ML-DFT-r2SCAN gives Li₂PtPoO₆ (Pnn2) a CBM effective mass of 0.86 mₑ. ML-r²SCAN+rVV10 gives BaLi₂SiTeSe₃ (P1) a CBM effective mass of 0.53 mₑ. ML-r²SCAN+U gives Li₅SiO₄ (P1̄) a CBM effective mass of 1.29 mₑ. ML-DFT-r2SCAN gives Li2Te2Pb2SeO8 (C2/c) a CBM effective mass of 1.15 mₑ. ML-r²SCAN+rVV10 gives Tl2TeS3 (Pnma) a CBM effective mass of 0.51 mₑ. ML-r²SCAN+rVV10 gives C₁₂H₁₂Cl₁₂ (P1̄) a CBM effective mass of 2.69 mₑ. ML-r²SCAN+rVV10 predicts that C15H16Cl2Ru2Pd (P-1) has a CBM effective mass of 8.2 mₑ. ML-r²SCAN+U gives BaFeSi₂O₆ (Pnn2) a CBM effective mass of 0.54 mₑ. ML-DFT-r2SCAN gives K₃Sr₂TaO₆ (P1) a CBM effective mass of 0.58 mₑ. ML-r²SCAN+rVV10 predicts that Ga₂TeSeS (Cc) has a CBM effective mass of 0.28 mₑ. ML-DFT-r2SCAN predicts that Rb₄SbNp₃O₁₂ (Im3̄m) has a CBM effective mass of 3.8 mₑ. ML-r²SCAN+rVV10 predicts that FrNa2Sr2SbSe7 (P-1) has a CBM effective mass of 0.94 mₑ. ML-r²SCAN, without spin-orbit coupling, over all directions gives Sr₂CaLa₆Sn₃O₁₈ (P1̄) a CBM effective mass of 0.58 mₑ. ML-DFT-r2SCAN predicts that AgZn2ScO4 (P-3m1) has a CBM effective mass of 0.42 mₑ. ML-DFT-r2SCAN gives MgNbAlH₃F₁₂ (P1̄) a CBM effective mass of 32 mₑ. ML-DFT-r2SCAN gives NaZn₂BS₄ (Pna2₁) a CBM effective mass of 0.31 mₑ. ML-DFT-r2SCAN predicts that BaHgO₂ (P6₃22) has a CBM effective mass of 0.74 mₑ. ML-r²SCAN+rVV10 predicts that CaPb₂SnCl₈ (P2/m) has a CBM effective mass of 0.74 mₑ. ML-r²SCAN+rVV10 gives SrCa₄TiSiAs₆ (P2₁) a CBM effective mass of 0.97 mₑ. ML-r²SCAN+rVV10 predicts that Ga2SeO (P-3m1) has a CBM effective mass of 0.252 mₑ. ML-DFT-r2SCAN predicts that Cs3Tl(SeO4)2 (P-3m1) has a CBM effective mass of 0.66 mₑ. ML-r²SCAN+rVV10 predicts that ScCuSnTe₃ (P2₁/m) has a CBM effective mass of 0.51 mₑ. ML-r²SCAN+rVV10 gives C₁₂H₁₃B₂S (P1̄) a CBM effective mass of 4.0 mₑ. ML-DFT-r2SCAN gives LiLa₄PdO₈ (Cmmm) a CBM effective mass of 3.9 mₑ. ML-HSE06 with spin-orbit coupling where it matters, over all directions predicts that Ag₈ScGa₇O₁₆ (Pnnm) (carriers: electrons) has a CBM effective mass of 0.40 mₑ. ML-r²SCAN+rVV10 predicts that GaOBr (Pmmn) has a CBM effective mass of 0.31 mₑ. ML-HSE06 with spin-orbit coupling where it matters, over all directions predicts that lead(II) selenate (PbSeO₄) (I4₁/a) has a CBM effective mass of 0.64 mₑ. ML-DFT-r2SCAN predicts that K₂PbAs₄O₁₂ (I4̄) has a CBM effective mass of 0.97 mₑ. ML-DFT-r2SCAN predicts that YBeSiBO₆ (P1̄) has a CBM effective mass of 2.44 mₑ. ML-DFT-r2SCAN predicts that RbPO2NH (R-3) has a CBM effective mass of 0.50 mₑ. ML-r²SCAN+rVV10 predicts that Ga₂SiS₅ (P2) has a CBM effective mass of 0.48 mₑ. ML-r²SCAN+rVV10 predicts that CsBiTe₂ (R3̄m) has a CBM effective mass of 0.205 mₑ.